The ML-estimated elastic constant C12 of Mg₀.₉₅Mn₀.₀₅O₂H₂ (P3̄m1, #164) is on the order of 47.0 GPa.